Task: estimate the ML-DFT-HSE06 result for C on N's site in Mg2TaN3 (C2/m) (remark: further charges may be stable).
Answer: acceptor level (0/-1) above Ev 0.33 eV

Task: estimate the ML-r²SCAN with HSE06 band edges result for Cr at the Na position in Na3BP2 (P21/c, no. 14) (remark: further charges may be stable).
Answer: acceptor level (0/-1) above Ev 2.10 eV

Task: estimate the ML-r²SCAN+rVV10 with HSE06 band edges result for interstitial Sn in SnGeF6 (C2/m) (remark: further charges may be stable).
Answer: acceptor level (0/-1) above Ev 3.76 eV

Q: What does ML-DD-RSH-CAM give for C at the As position in Cd2Ge2As3P (C2, no. 5) (remark: further charges may be stable)?
A: The acceptor level (0/-1) above Ev is 0.00 eV.